Estimates for ideal, clean interfaces

Formula  Method  Remark  Work of separation [J/m²]
film of CaMg2Sb2(0001) on TlInS2(0001)  surrogate r2SCAN+rVV10  -  0.31
film of CuAu3(110) on La2Zr2O7(110)  surrogate r2SCAN+rVV10  this method failed a lab check: work of separation  1
film of PaAs(100) on CaCd2P2(10-11)  surrogate r2SCAN+rVV10  this method failed a lab check: work of separation  1.29
film of RuO2(100) on Ni2Ge(001)  surrogate r2SCAN+rVV10  -  2.42
film of NaN3(01-12) on SrWO4(001)  surrogate r2SCAN+rVV10  -  0.5
film of PtSi(101) on ZnSe(111)A  surrogate r2SCAN+rVV10  this method failed a lab check: work of separation  0.96
film of NaCl(100) on Ca4Al6O13(100)  surrogate r2SCAN+rVV10  -  0.62
film of TiB(001) on hexagonal NbN(10-12)  surrogate r2SCAN+rVV10  -  6.2